In place of calculations or measurements, all entries below give a machine-learned model's estimate of what the named method would yield. Some random noise has been added.

Our ML-estimated r2SCAN estimate of the dopant segregation energy for an extra N atom between lattice sites at the plane of contact between PtSn and Si(111) (remark: an idealized interface) is -0.87 eV.
The ML-estimated HSE06 result for the total binding energy (neutral cluster relative to all its separate neutral parts, positive if bound) of the SnAl2V complex in diamond-cubic Ge (Fd-3m) is about 1.74 eV.
Method: ML-estimated r2SCAN; property: dopant segregation energy (best interface site relative to the semiconductor interior, negative if the interface is preferred); structure: the LaSi/Ge(110) heterointerface hosting the Sb_Ge substitutional defect (remark: an idealized interface); value: -1.4 eV.
For reference, the ML-estimated r2SCAN segregation energy per dopant atom for S at a site normally held by Si at the Si(001) face beneath a layer of amorphous Hf0.6Mg0.4O1.6 (remark: an idealized interface; a learned potential made the glass) is -1.25 eV.
The work of separation obtained with ML-estimated r²SCAN+rVV10 for a film of Cu(001) on MgCO3(10-14) with 5.9 F atoms per square nanometre at the interface (remark: this method failed a lab check: a work of adhesion's change between two substrates) is about 1.0 J/m2.
Our ML-estimated r²SCAN+rVV10 estimate of the relaxed interfacial work of separation for the Pd(111)/ZnO(10-10) boundary decorated with an amount of Zr equivalent to 0.20 ML (remark: this method failed a lab check: a work of adhesion's change between two substrates) is 3.48 J/m2.
This section concerns a complex of one vacancy and one Si and three In on adjoining lattice sites in diamond-cubic Ge, whose overall cluster binding energy (all species neutral, positive when more stable than the fully separated parts) in ML-estimated HSE06 is 3.2 eV.
The ML-estimated HSE06 result for the association energy (neutral pair from neutral constituents, isolated defects minus complex) of the $\mathrm{B_{Si}}$-$\mathrm{Na_{Si}}$ associate in zinc blende Si$_{0.5}$Ge$_{0.5}$ (ordered alloy) is 0.79 eV.
The ML-estimated HSE06 result for the binding energy (positive = bound) for neutral pair from neutral constituents of S on C's site next to Se on C's site in 3C-SiC (F-43m) is 0.3 eV.
Entry for the (Sc_La–Ta_La) defect complex in rhombohedral perovskite LaAlO3: ML-estimated HSE06 binding energy (neutral defects, positive = bound) = 0.80 eV.
This section concerns the Na(110)/SrF2(111) interface with 1.50 ML of S (remark: not checked against measurements), whose work of separation (relaxed separated slabs minus the joined interface, per unit area, with the impurity on its preferred side) in ML-estimated r2SCAN is about 0.4 J/m2.
We consider IrO2(101) coated with Cu(111), with 6.1e14 Zr atoms per square centimetre at the boundary (remark: this method has passed no lab check, and failed one on pairs that react), for which the ML-estimated r²SCAN+rVV10 relaxed separation energy per unit area is about 1.35 J/m2.
Property: vacancy-dopant cluster binding energy (amount by which the neutral cluster lies below all its isolated neutral parts); system: the N2Se2V cluster in diamond cubic Si; ML-estimated HSE06 value: about 10.7 eV.
